Estimates for ideal, clean interfaces

surrogate r2SCAN+rVV10 predicts that a tetragonal CuMnAs(001)/cubic PtSn2(111) stack has an interfacial work of separation of 1.95 J m-2.
surrogate r2SCAN+rVV10 gives a C49 zirconium disilicide (001)/cubic carbon(110) stack (remark: this method failed a lab check: work of separation) an interfacial work of separation of 4.18 J m-2.
surrogate r2SCAN+rVV10 gives a C15 NdMg2(111)/monoclinic Pt6Si5(001) stack an interfacial work of separation of 3.49 J m-2.
surrogate r2SCAN+rVV10 predicts that a fcc nickel(100)/cubic carbon(111) stack (remark: this method failed a lab check: work of separation) has an interfacial work of separation of 4.55 J m-2.
surrogate r2SCAN+rVV10 gives a rhombohedral LaSb5O12(10-14)/monoclinic scandium niobate (110) stack an interfacial work of separation of 0.86 J m-2.
surrogate r2SCAN+rVV10 gives a hexagonal scandium diboride (10-11)/cubic lead telluride (111) stack (remark: this method failed a lab check: work of separation) an interfacial work of separation of 1.42 J m-2.
surrogate r2SCAN+rVV10 gives an orthorhombic Pt2Ge3(001)/tetragonal InGaP2(100) [zincblende (110)] stack (remark: this method failed a lab check: work of separation) an interfacial work of separation of 1.37 J m-2.
surrogate r2SCAN+rVV10 gives an orthorhombic germanium selenide (100)/cubic lead selenide (111) stack an interfacial work of separation of 0.37 J m-2.
surrogate r2SCAN+rVV10 gives R-3 MgPSe3(0001) on Pmc21 InGaN2(010) [wurtzite (10-10)] an interfacial work of separation of 0.56 J m-2.
surrogate r2SCAN+rVV10 predicts that an orthorhombic Ru4Si3(001)/orthorhombic Ca3SiO(100) stack (remark: this method failed a lab check: work of separation) has an interfacial work of separation of 2.07 J m-2.
surrogate r2SCAN+rVV10 predicts that a tetragonal molybdenum dioxide (001)/rhombohedral NaInS2(10-14) stack (remark: this method failed a lab check: work of separation) has an interfacial work of separation of 0.77 J m-2.
surrogate r2SCAN+rVV10 predicts that P3121 IrGe4(10-11) on P63/mmc MnSb(10-10) has an interfacial work of separation of 1.42 J m-2.
surrogate r2SCAN+rVV10 gives a trigonal magnesium iodide (0001)/orthorhombic Rb2PtS2(001) stack an interfacial work of separation of 0.25 J m-2.
surrogate r2SCAN+rVV10 predicts that a hexagonal titanium monoselenide (10-10)/orthorhombic CaAg(001) stack has an interfacial work of separation of 1.15 J m-2.
surrogate r2SCAN+rVV10 gives F-43m GaSb(100) on I4/mmm Ba2ZrO4(001) an interfacial work of separation of 1.05 J m-2.
surrogate r2SCAN+rVV10 predicts that a tetragonal nickel fluoride (101)/orthorhombic iron diselenide (101) stack has an interfacial work of separation of 0.38 J m-2.
surrogate r2SCAN+rVV10 predicts that a rock-salt thorium monoselenide (100)/cubic ZrMo2(100) stack has an interfacial work of separation of 2.42 J m-2.
surrogate r2SCAN+rVV10 predicts that R32 Ni3Se2(01-12) on Fd-3m Ca2Ta2O7(110) (remark: this method failed a lab check: work of separation) has an interfacial work of separation of 0.47 J m-2.
surrogate r2SCAN+rVV10 predicts that a CsCl-type PrCd(110)/tantalum nitride (11-20) [P-62m] stack has an interfacial work of separation of 2.46 J m-2.
surrogate r2SCAN+rVV10 predicts that F-43m AlSb(110) on P63mc BeO(11-20) has an interfacial work of separation of 0.22 J m-2.
surrogate r2SCAN+rVV10 predicts that a tetragonal Nb5Se4(110)/trigonal tantalum hemicarbide (0001) stack has an interfacial work of separation of 2.62 J m-2.
surrogate r2SCAN+rVV10 gives an α-Pa(110)/cubic Cu3Au(111) stack an interfacial work of separation of 3.31 J m-2.
surrogate r2SCAN+rVV10 predicts that a fcc palladium(100)/fcc gold(111) stack has an interfacial work of separation of 2.95 J m-2.
surrogate r2SCAN+rVV10 gives a hexagonal molybdenum disulfide (0001)/cubic magnesium stannide (110) stack an interfacial work of separation of 0.38 J m-2.